We used a machine-learned model to estimate what the named method would give for every value below; these are not calculations or measurements. Some random noise has been added.

Q: What is the ML-r2SCAN bulk-to-interface transfer energy (dopant energy at the best interface site minus that in the semiconductor) for Ga on a host lattice site sitting between the Zr5Ge3 film and the Si(111) surface (remark: an idealized interface)? A: -0.8 eV.
Our ML-r2SCAN estimate of the best-site segregation energy (interface minus semiconductor interior) for N at an interstitial site at the interface between amorphous Al0.5Ca0.5O0.91N0.23 and Si3Ge(001) (remark: an idealized interface; a learned potential made the glass) is -2.13 eV.
Based on ML-r2SCAN, the segregation energy (energy change on moving the dopant from inside the semiconductor to its most stable interface site) for an extra Mn atom between lattice sites at the interface between TiB2 and Si(111) (remark: an idealized interface) is estimated at about -2.1 eV.
With the ML-r2SCAN functional, the segregation energy (dopant energy at the best interface site minus that inside the semiconductor) for an extra Zr atom between lattice sites sitting between the Hf film and the Si(110) surface (remark: an idealized interface) works out to about -2.6 eV.
In the ML-r2SCAN description of substitutional Se at the amorphous CaO/Si(001) interface (remark: an idealized interface; a learned potential made the glass), the interfacial segregation energy (energy at the preferred interface site, taking the semiconductor interior as zero) is -0.9 eV.
The ML-r2SCAN segregation energy (dopant energy at the best interface site minus that inside the semiconductor) for S at an interstitial site at the interface between HfN (rock salt) and Si(110) (remark: an idealized interface) is -3.47 eV.
The table lists the ML-r2SCAN solute segregation energy (energy with the dopant at its preferred interface site less that with it in the semiconductor) for a single In atom replacing Si at the boundary between Si(110) and a film of Mo3Si (remark: an idealized interface) as about -1.4 eV.
[ML-r2SCAN] The segregation energy (dopant energy at the best interface site minus that inside the semiconductor) for an extra Nb atom between lattice sites at the Ta2Co/Si(001) interface (remark: an idealized interface) is -2.0 eV.
The ML-r2SCAN segregation energy (best interface site versus semiconductor bulk, negative values favour pile-up) for the Hf interstitial at the interface of ScGa on SiGe(110) (remark: an idealized interface) is about -2.6 eV.
